Neither calculated nor measured, every value below is a machine-learned model's estimate of what the named method would find. Some random noise has been added.

Within the surrogate r2SCAN+rVV10 approximation, the work of adhesion (energy per area to part the interface into relaxed surfaces, leaving the impurity where the energy is lower) for an interface holding a sheet density of 4.9e14 B atoms per cm² between Cu (001) and TiSi-terminated Ti5Si3 (10-11) (remark: this method has passed no lab check, and failed one on pairs that react) takes the value 3.3 J/m^2.
Next is Au on Si's site next to Cu on Si's site in diamond cubic Si (Fd-3m), where surrogate hybrid DFT (HSE06) puts the binding energy (positive if they attract) (between neutral defects) at 1.1 eV.
Checked the surrogate DFT (r2SCAN) interfacial dopant segregation energy for a single Bi atom replacing Si at the buried interface of a-Sc0.9Hf0.1O1.55-covered Si (001) (remark: an idealized interface; a learned potential made the glass) and got -0.4 eV.
Within surrogate hybrid DFT (HSE06), the complex binding energy for neutral pair from neutral constituents (energy released on pairing) for the tin-fluorine pair (Sn_Ti–F_i) in anatase (O2Ti) comes to about 0.7 eV.
If you need the best-site segregation energy for interstitial Ru in the interfacial region of a-Ga0.9Al0.1O1.5/Si (001) (remark: an idealized interface; a learned potential made the glass), surrogate DFT (r2SCAN) gives -0.2 eV.
The surrogate hybrid DFT (HSE06) data give the binding energy for neutral pair from neutral constituents (positive means attraction) for the bromine–phosphorus complex (Br_N–P_N) in c-BN as 0.8 eV.
[surrogate DFT (r2SCAN)] The segregation energy for a single N interstitial where YGe meets Ge (001) (remark: an idealized interface) is -2.3 eV.
For the Cl interstitial bound to a vacant site bordered by four In in substitutional positions in diamond-cubic Ge (Fd-3m), the surrogate hybrid DFT (HSE06) incremental binding energy (separate cluster and interstitial minus the combined complex, all neutral) is 3.8 eV.
For a system consisting of the Ca (001)/WC-terminated W2C (110) interface after the addition of an amount of P equivalent to 1.88 ML (remark: this method has passed no lab check, and failed one on pairs that react), the surrogate r2SCAN+rVV10 interfacial work of separation is 1.97 J/m^2.
Applied to α-germanium containing a single Zr interstitial attached to a vacancy decorated with four In on adjacent substitutional sites, surrogate hybrid DFT (HSE06) gives the interstitial trapping energy (energy before capture minus energy after, neutral charge states throughout) as 1.8 eV.
